Mn$_2$AlNi$_2$GePt$_2$ (#10) | ML-r²SCAN | enthalpy of formation -0.52 eV atom⁻¹
Sr$_2$IrSi (#38), neutral missing Si atom, Si-rich | ML-r²SCAN | defect formation enthalpy ΔH$_f$ 2.49 eV